Approximate values: calculated results with some random noise added.

For gold hopping between interstitial positions in 3C-SiC (q = +1), we find the approximate HSE06 migration barrier in all three dimensions to be 1.81 eV.
According to approximate HSE06, the metastable (2−/3−) level relative to the valence band maximum for a nitrogen–magnesium defect pair (N_O–Mg_Hf) in o-HfO2 (Pca21, #29) equals 2.7 eV.
Approximate HSE06 predicts the (4+/3+) level's depth below the conduction band minimum for a sodium–nitrogen defect pair (Na_Mg–N_O) in MgO (Fm-3m, #225) (remark: N_O–Na_Mg(+4) may not be converged) to be 5.9 eV.
The entry for In in Al at 700 K records the approximate r2SCAN minimum segregation energy as -0.6 eV.
Question: For Te in place of Ge or Si at the interface of Si0.75Ge0.25 on Si(110) (0.6×10¹⁴ per cm²) (remark: the alloy is an ordered stand-in), what is the segregation energy relative to bulk silicon in approximate r2SCAN? Answer: 0.0 eV.
Within approximate r2SCAN, the metastable (+/0) level relative to the valence band maximum for a vacancy–silicon defect pair (V_O–Si_Sc) in cubic Sc2O3 comes to 3.93 eV.
In approximate HSE06, the metastable (2+/+) level's depth below the conduction band minimum associated with a nitrogen–chlorine defect pair (N_i–Cl_C) in 4H-SiC (P63mc, #186) (remark: Cl_C–N_i(+2) is lower with its parts further apart) is about 1.9 eV.
The approximate r2SCAN with HSE06 band edges prediction for the Schottky barrier Φn of a MgEr/c-BN(110) Schottky contact (remark: this method failed its lab check; 4f levels left out) is 3.5 eV.
We report the approximate HSE06 migration barrier in all three dimensions for zinc hopping between interstitial positions in zinc-blende GaP (q = 0) as about 1.17 eV.
At the approximate r2SCAN level, the (2−/4−) level relative to the valence band maximum for a vacancy–silicon defect pair (V_Y–Si_Y) in cubic Y2O3 (remark: the host may rearrange around Si_Y–v_Y(-4); Si_Y–v_Y(-4) may not be converged) is 4.05 eV.
Approximate r2SCAN minimum segregation energy for indium in gold at 550 K: about -0.15 eV.
System: a niobium–nitrogen defect pair (Nb_Zr–N_O) in monoclinic ZrO2 (P21/c, #14); functional: approximate r2SCAN; lowest energy found relative to the nearest-neighbour configuration for defects 4.52 Å apart in charge state 0: 0.54 eV.
The approximate r2SCAN (VASP, relaxed) number for the ΔSBH for electrons of Sn for Si in plane 2 (site 4, with 3 Ti and 3 Si as neighbours) at a contact of amorphous Ti0.50Si0.50 on Si, sample 16 is about 0.03 eV.
